# ML estimates

We ran ML-HSE on amorphous Ga17Sb24Se59 (remark: a learned potential made the glass) and found that its estimated gap without tail states is 2.03 eV.
We ran ML-HSE on amorphous 81.8SrO·13.6Sc2O3·4.5SiO2 (remark: a learned potential made the glass) and found that its estimated gap with tail states is 4.17 eV.
We ran ML-r2SCAN+D3 on amorphous Ga17Se83 (remark: a learned potential made the glass) and found that its estimated gap without tail states is 1.31 eV.
We ran ML-r²SCAN on amorphous Si79Al21 oxynitride with 40% N (remark: a learned potential made the glass) and found that its estimated gap with tail states is 3.71 eV.
We ran ML-r2SCAN+D3 on amorphous Ga12Ge23As6S59 (remark: a learned potential made the glass) and found that its estimated gap without tail states is 2.07 eV.
When amorphous As15Si2S83 is calculated with ML-HSE (remark: a learned potential made the glass), the estimated gap without tail states is 3.02 eV.
We ran ML-r²SCAN on amorphous 66.7SiO2·21.3Y2O3·8Ta2O5·4La2O3 (remark: a learned potential made the glass) and found that its estimated gap with tail states is 4.26 eV.
When amorphous Sc0.59Si0.41O1.304N0.267 is calculated with ML-HSE (remark: a learned potential made the glass), the estimated gap with tail states is 4.44 eV.
When amorphous silicon strontium oxynitride (Sr/(Si+Sr) = 0.38, N/(N+O) = 0.05) is calculated with ML-r²SCAN (remark: a learned potential made the glass), the estimated gap with tail states is 3.84 eV.
We ran ML-HSE on amorphous 70.5SiO2·24.2MgO·5.3Y2O3 (remark: a learned potential made the glass) and found that its estimated gap with tail states is 5.68 eV.
We ran ML-HSE on amorphous Mg40Sr30Sb30 oxynitride with 32% N (remark: a learned potential made the glass) and found that its estimated gap with tail states is 3.03 eV.
When amorphous Ge12Te43Se45 is calculated with ML-r2SCAN+D3 (remark: a learned potential made the glass), the estimated gap without tail states is 1.18 eV.